According to ML-r²SCAN+rVV10 with HSE06 band edges, interstitial H (H_i) in Ga2InTe3 [C2/m, #12] (in the growth that favours it most) (remark: further charges may be stable) has a formation energy ΔE_f with the Fermi level at the center of the bandgap of 1.57 eV.

At the ML-DFT-HSE06 level, AlNi2BiO6 [P2_1/c, #14] shows an estimated E_g of 1.87 eV.

At the ML-DFT-HSE06 level, Sr3Se2Br2 [I2_13, #199] shows an estimated E_g of 4.04 eV.

According to an ML model of the study of a defect (r²SCAN, against HSE06's band edges), interstitial Be in Zn2GaO2N [Cmc21] (remark: further charges may be stable) has a defect formation enthalpy at mid-gap E_F under the growth conditions most favourable to the defect of 1.39 eV.

According to ML-DFT-r2SCAN, the (110) facet of FeLiSe2 [P-42m, #111] (from the bulk band edges) has an ionisation energy of 5.94 eV.

According to ML-DFT-r2SCAN, the a-Al2O3/largely disordered Tl3Ni interface (remark: a learned potential made the glass; this method failed a lab check) has an effective work function of 3.79 eV.

According to ML-r²SCAN+rVV10, amorphous Bi69Ta31 oxide (remark: a learned potential made the glass) has a Young modulus of 57 GPa.

At the ML-RPBE level, the (10-1) facet of Ag3YBr6 [C2, #5] shows a DFT-RPBE adsorption energy E_ads of H of 1.55 eV.

According to ML-DFT-r2SCAN, amorphous SiO2/HfO2 with a mixed-oxide dipole layer (75% Cs, 25% Al) (remark: a learned potential made the glass; this method failed a lab check; the HfO2 is largely crystalline) has a shift in threshold voltage of -1.750 V.

At the ML-DFT-r2SCAN level, ZnRh4Cu5 [P4/mmm, #123] shows a free-carrier plasma frequency of 5.48 eV.

According to ML-DFT-HSE06, the (001) facet of In4BaSe7 [Pnma, #62] (from the bulk band edges) has an ionisation energy of 5.94 eV.

According to ML-DFT-HSE06, the (11-20) facet of WScN3 [R3c, #161] (from the bulk band edges) has an ionisation energy of 6.87 eV.